Surrogate-model predictions

compound & symmetry & case & functional & result \\
\hline
beta-Si3N4 & P63/m & C on Si's site next to Nb on Si's site & estimated hybrid DFT (HSE06) & binding energy (C$_{\mathrm{Si}}$′′′′ + Nb$_{\mathrm{Si}}$′ -> (C$_{\mathrm{Si}}$-Nb$_{\mathrm{Si}}$)′′′′′, isolated defects minus complex) 0.67 eV \\
diamond cubic Si & Fd-3m & In on Si's site next to interstitial Cl & surrogate hybrid DFT (HSE06) & binding energy (p-type limit, E$_F$ = E$_v$, isolated defects minus complex) 0.59 eV \\
4H-carborundum & - & Li at an interstitial site neighboring substitutional B on the Si site & estimated hybrid DFT (HSE06) & binding energy (neutral pair from neutral constituents, isolated defects minus complex) 4.13 eV \\
polar orthorhombic hafnium(IV) oxide & No. 29 & substitutional Ti on the Hf site neighboring substitutional Mo on the Hf site & ML-predicted hybrid DFT (HSE06) & binding energy (neutral pair from neutral constituents, isolated defects minus complex) 0.08 eV \\
gallium monoarsenide & - & F at an interstitial site neighboring substitutional Ti on the Ga site & ML-predicted hybrid DFT (HSE06) & binding energy (Ti$_{\mathrm{Ga}}^{•}$ + F$_{\mathrm{i}}$′ -> (Ti$_{\mathrm{Ga}}$-F$_{\mathrm{i}}$)$^{×}$, isolated defects minus complex) 0.66 eV \\
alpha-quartz silicon(IV) oxide & No. 154 & substitutional Se on the O site neighboring substitutional Hf on the Si site & surrogate hybrid DFT (HSE06) & binding energy (Hf$_{\mathrm{Si}}^{×}$ + Se$_{\mathrm{O}}^{••}$ -> (Hf$_{\mathrm{Si}}$-Se$_{\mathrm{O}}$)$^{••}$, isolated defects minus complex) 1.76 eV \\
diamond (carbon) & - & K at an interstitial site neighboring a substitutional Si impurity & ML-predicted hybrid DFT (HSE06) & binding energy (neutral pair from neutral constituents, isolated defects minus complex) -0.19 eV \\
zinc-blende AlAs & F-43m & C on As's site next to interstitial vanadium (V, which isn't a vacancy) & ML-estimated hybrid DFT (HSE06) & binding energy (E$_F$ = E$_v$ + E$_g$/2, isolated defects minus complex) 0.78 eV \\
monoclinic zirconium(IV) oxide & No. 14 & H at an interstitial site neighboring substitutional Lu on the Zr site & ML-predicted hybrid DFT (HSE06) & binding energy (Lu$_{\mathrm{Zr}}^{×}$ + H$_{\mathrm{i}}^{•}$ -> (Lu$_{\mathrm{Zr}}$-H$_{\mathrm{i}}$)$^{•}$, isolated defects minus complex) 0.18 eV \\
anatase TiO2 & I41/amd & Mg on Ti's site next to Zr on Ti's site & estimated hybrid DFT (HSE06) & binding energy (Mg$_{\mathrm{Ti}}^{×}$ + Zr$_{\mathrm{Ti}}^{×}$ -> (Mg$_{\mathrm{Ti}}$-Zr$_{\mathrm{Ti}}$)$^{×}$, isolated defects minus complex) 0.06 eV \\
β-gallium sesquioxide & - & Ga vacancy neighboring substitutional Sr on the Ga site & surrogate hybrid DFT (HSE06) & binding energy (Sr$_{\mathrm{Ga}}$′ + V$_{\mathrm{Ga}}^{•}$ -> (Sr$_{\mathrm{Ga}}$-V$_{\mathrm{Ga}}$)$^{×}$, isolated defects minus complex) 1.51 eV \\
indium monophosphide & - & P vacancy neighboring substitutional Hf on the In site & ML-estimated hybrid DFT (HSE06) & binding energy (Hf$_{\mathrm{In}}^{•}$ + V$_{\mathrm{P}}^{•}$ -> (Hf$_{\mathrm{In}}$-V$_{\mathrm{P}}$)$^{••}$, isolated defects minus complex) -0.26 eV \\
hafnium zirconate & No. 7 & substitutional Fe on the Hf site neighboring substitutional Be on the Hf site, ordered alloy structure & ML-hybrid DFT (HSE06) & binding energy (E$_F$ = E$_v$ + E$_g$/2, isolated defects minus complex) -0.06 eV \\
sapphire (aluminum(III) oxide) & - & substitutional Sb on the Al site neighboring substitutional Mg on the Al site & estimated hybrid DFT (HSE06) & binding energy (Mg$_{\mathrm{Al}}$′ + Sb$_{\mathrm{Al}}^{••}$ -> (Mg$_{\mathrm{Al}}$-Sb$_{\mathrm{Al}}$)$^{•}$, isolated defects minus complex) 1.03 eV \\
zincblende SiGe & No. 216 & H at an interstitial site neighboring substitutional N on the Ge site, ordered alloy structure & surrogate hybrid DFT (HSE06) & binding energy (N$_{\mathrm{Ge}}^{•}$ + H$_{\mathrm{i}}$′ -> (N$_{\mathrm{Ge}}$-H$_{\mathrm{i}}$)$^{×}$, isolated defects minus complex) 2.08 eV \\
tetragonal germanium(IV) oxide & - & substitutional Sb on the Ge site neighboring substitutional Be on the Ge site & surrogate hybrid DFT (HSE06) & binding energy (Be$_{\mathrm{Ge}}$′′ + Sb$_{\mathrm{Ge}}^{•}$ -> (Be$_{\mathrm{Ge}}$-Sb$_{\mathrm{Ge}}$)′, isolated defects minus complex) 1.04 eV \\
zinc monoxide & - & substitutional P on the Zn site neighboring substitutional Al on the Zn site & ML-estimated hybrid DFT (HSE06) & binding energy (Al$_{\mathrm{Zn}}^{•}$ + P$_{\mathrm{Zn}}^{•}$ -> (Al$_{\mathrm{Zn}}$-P$_{\mathrm{Zn}}$)$^{••}$, isolated defects minus complex) -0.45 eV \\
gallium mononitride & - & Fe at an interstitial site neighboring substitutional La on the Ga site & surrogate hybrid DFT (HSE06) & binding energy (La$_{\mathrm{Ga}}^{×}$ + Fe$_{\mathrm{i}}^{•••}$ -> (La$_{\mathrm{Ga}}$-Fe$_{\mathrm{i}}$)$^{•••}$, isolated defects minus complex) 0.34 eV \\
InGaZnO4 & P2/m & Sb on Zn's site next to W on In's site, an ordered alloy & surrogate hybrid DFT (HSE06) & binding energy (n-type limit, E$_F$ = E$_c$, isolated defects minus complex) -0.11 eV \\
aluminium nitride & - & Li at an interstitial site neighboring Cl at an interstitial site & ML-hybrid DFT (HSE06) & binding energy (Cl$_{\mathrm{i}}$′ + Li$_{\mathrm{i}}^{•}$ -> (Cl$_{\mathrm{i}}$-Li$_{\mathrm{i}}$)$^{×}$, isolated defects minus complex) 1.06 eV \\